Machine-learning estimates, not calculations

crystal  symmetry  case  functional  remark  result
4H-SiC  -  Cl at a site normally held by C adjacent to the Ga_C substitutional defect  ML-estimated HSE06  -  fixed-charge binding energy (q = +1) 1.09 eV
ferroelectric orthorhombic HfO2  -  one Nb atom in place of a host Hf atom adjacent to Y at a site normally held by Hf  estimated HSE06  -  fixed-charge binding energy for Nb_Hf(-1) + Y_Hf(-1) → Nb_Hf–Y_Hf(-2) -0.11 eV
wurtzite AlN  -  substitutional C on the N sublattice next to a N_i interstitial  ML-predicted HSE06  -  fixed-charge binding energy (q = 0) 2.21 eV
Hf0.5Zr0.5O2 in hafnia's polar orthorhombic form, with Hf and Zr in alternate (001) planes  -  La on Zr's site next to Re on Hf's site  ML-HSE06  -  binding energy with the Fermi level at mid-gap 0.41 eV
bixbyite In2O3  -  Mo-on-In substitution in the first coordination shell of substitutional Se on the O site  estimated HSE06  shallow levels aren't counted  thermodynamic charge transition level (+3/+2) from the valence band 1.59 eV
InGaZnO4  P2/m  Ge on Ga's site next to a vacancy of In, an ordered alloy  surrogate HSE06  shallow levels aren't counted  thermodynamic +1/-1 level above the valence band 1.06 eV
α-Al2O3  -  In at an Al site next to an extra, interstitial H atom  ML-predicted HSE06  -  defect-pair binding energy for In_Al(0) + H_i(+1) → In_Al–H_i(+1) 0.15 eV
monoclinic ZrO2  -  complex of Al substituting for Zr and C substituting for Zr  estimated HSE06  shallow levels aren't counted  transition level below conduction band (+2/+1) 4.58 eV